Properties predicted by machine learning for real and hypothetical materials (not first-principles results):

The (0001) surface of scandium hafnium nitride (ScHf₂N₃) (space group P3̄m1) was studied in ML-DFT-PBEsol, where its surface energy per unit area equals 2.92 J/m^2.

the Mn-Rh compound MnRh (space group Fm3̄m) was studied in ML-r2SCAN, quasi-harmonic to first order, where its mean linear thermal expansion coefficient at 300 K from r2SCAN equals 10.4 ppm/K.

the largely disordered HfIr–amorphous HfO₂ interface was studied in ML-DFT-r2SCAN (remark: a learned potential made the glass; this method failed a lab check), where its WF_eff equals 3.76 eV.

Within ML-r2SCAN+U, calcium vanadium sulfide (CaV₂S₆) (space group C2/m) (evaluated at temperature T = 300 K) is found to have a κL (isotopically pure) of 2.81 W/m·K.